# Properties predicted by machine learning for materials that may not exist (not calculations)

With an ML model of the study of adsorption in HSE06+D4 (starting from r2SCAN's structures), we obtain for an Al6PdCo7Te(001) slab (No. 99) a F adsorption energy (HSE06+D4) of 0.88 eV.
Calculations on a Ga4C6S18(001) slab (No. 14) with an ML model of the study of adsorption in HSE06+D4 (starting from r2SCAN+rVV10's structures) yield an adsorption energy E_ads of CO calculated using HSE06 with the D4 dispersion correction of -0.20 eV.
Calculations on the (100) surface of Mg2TaPt20B6 (Fm-3m) with an ML model of the study of adsorption in HSE06+D4 (starting from r2SCAN+rVV10's structures) yield an adsorption energy E_ads of CO calculated using HSE06 with the D4 dispersion correction of -1.80 eV.
With an ML model of the study of adsorption in HSE06+D4 (starting from r2SCAN's structures), we obtain for the (011) surface of Sc6Y5 (Immm) an adsorption energy E_ads of OH calculated using HSE06 with the D4 dispersion correction of -2.95 eV.